Calculated results with some random noise added

crystal; space group; system; theory; remark; result
2H-WS2; P63/mmc; Cl on S's site next to O on S's site; approximate HSE06 hybrid DFT; -; (1+/0) defect level above the top of the valence band 1.78 eV
zircon-type hafnium(IV) silicate; -; B_Si defect; approximate HSE06 hybrid DFT; -; (1+/0) defect level above the top of the valence band 0.74 eV
β-trisilicon tetranitride; -; S interstitial migration, charge state -2; approximate r2SCAN meta-GGA; -; E_mig along [0 0 1] 0.19 eV
hexagonal gallium mononitride; -; Be_Ga-Ca_Ga complex; approximate HSE06 hybrid DFT; -; E_bind (neutral defects, energy released on pairing) 1.14 eV
corundum (aluminum(III) oxide); -; C_O-Ca_Al complex; approximate HSE06 hybrid DFT; the host may rearrange around C_O–Ca_Al(+2); (2+/1+) defect level above the top of the valence band 2.42 eV
4H-carborundum; -; Mg_Si-O_i complex; approximate HSE06 hybrid DFT; -; E_bind ((Mg_Si–O_i)^{2-} formed from Mg_Si^{2-} + O_i^{0}, energy released on pairing) 0.39 eV
bixbyite scandium sesquioxide; -; Zr interstitial migration, charge state +4; approximate r2SCAN meta-GGA; -; 3D migration energy barrier Em 2.99 eV
baddeleyite-type hafnium(IV) oxide; -; La_Hf-Si_Hf complex; approximate HSE06 hybrid DFT; some electrons of La_Hf–Si_Hf(-3) may be the host's own; (1−/3−) defect level above the top of the valence band 5.35 eV
bixbyite diindium trioxide; -; Au interstitial migration, charge state +1; approximate r2SCAN meta-GGA; -; 3D migration energy barrier Em 0.75 eV
TiC; Fm-3m; Cr migration by the vacancy mechanism, rock-salt, on Ti's site, paired with a vacancy of Ti; approximate r2SCAN meta-GGA; "The search reached its limit of time before it had tried every likely hop, so a lower path is likelier than usual; The C atoms round a vacancy of Ti can bond to each other in many ways, of which a search meets only some"; 3D migration energy barrier Em 6.84 eV
zinc blende gallium(III) antimonide; -; V_Ga-V_Sb complex; approximate HSE06 hybrid DFT; v_Sb can rearrange into a lower defect; E_bind ((V_Ga–V_Sb)^{2-} formed from V_Ga^{3-} + V_Sb^{1+}, energy released on pairing) 1.8 eV
SnO; P4/nmm; Pt migration by the interstitial mechanism, tetragonal, charge 0; approximate HSE06 hybrid DFT; -; E_mig within the (0 0 1) plane 0.49 eV
wurtzite AlN; P63mc; B on Al's site next to Y on Al's site; approximate HSE06 hybrid DFT; -; (0/1−) defect level below the bottom of the conduction band 0.22 eV
La2O3; P-3m1; Ta migration by the interstitial mechanism, hexagonal, charge +5; approximate r2SCAN meta-GGA; -; E_mig within the (0 0 1) plane 1.7 eV
zinc-blende InP; F-43m; P on In's site next to S on P's site; approximate HSE06 hybrid DFT; at or just beyond a band edge in HSE06; (2+/1+) defect level below the bottom of the conduction band 1.02 eV
α-quartz silicon(IV) oxide; -; C_O-Cu_i complex; approximate HSE06 hybrid DFT; -; E_bind (neutral defects, energy released on pairing) 4.52 eV
zircon-type ZrSiO4; -; Al_Si-N_O complex; approximate HSE06 hybrid DFT; the host may rearrange around Al_Si–N_O(+2); E_bind ((Al_Si–N_O)^{2+} formed from Al_Si^{1-} + N_O^{3+}, energy released on pairing) 2.88 eV
MgO; Fm-3m; N migration by the vacancy mechanism, rock-salt, on O's site, paired with a vacancy of O, charge +1; approximate HSE06 hybrid DFT; -; 3D migration energy barrier Em 2.67 eV
diamond-cubic carbon; -; B interstitial migration, charge state +1; approximate r2SCAN meta-GGA; -; 3D migration energy barrier Em 0.44 eV
m-zirconium(IV) oxide; -; Mg_Zr-Y_Zr complex; approximate HSE06 hybrid DFT; -; E_bind ((Mg_Zr–Y_Zr)^{3-} formed from Mg_Zr^{2-} + Y_Zr^{1-}, energy released on pairing) -0.38 eV
cubic yttrium sesquioxide; Ia-3, #206; H_i-H_i complex; approximate HSE06 hybrid DFT; -; E_bind (neutral defects, energy released on pairing) 4.23 eV
monoclinic hafnium zirconate; Pc, #7; La_Zr-W_Hf complex, compositionally ordered alloy; approximate HSE06 hybrid DFT; "La_Zr–W_Hf(-7) may not be converged; some electrons of La_Zr–W_Hf(-7) may be the host's own; the host may rearrange around La_Zr–W_Hf(-7); some electrons of W_Hf(-6) may be the host's own; W_Hf(-6) may not be converged; the host may rearrange around W_Hf(-6)"; E_bind ((La_Zr–W_Hf)^{7-} formed from La_Zr^{1-} + W_Hf^{6-}, energy released on pairing) -0.24 eV
monoclinic indium gallium zinc oxide; P2/m, #10; W_In-H_i complex, compositionally ordered alloy; approximate HSE06 hybrid DFT; "W_In–H_i(+4) may not be converged; W_In(+3) may not be converged"; E_bind ((W_In–H_i)^{4+} formed from W_In^{3+} + H_i^{1+}, energy released on pairing) -0.97 eV
rutile tin(IV) oxide; P42/mnm, #136; Zn_Sn-Zn_Sn complex; approximate HSE06 hybrid DFT; the host may rearrange around Zn_Sn–Zn_Sn(-2); (2−/3−) defect level above the top of the valence band 1.95 eV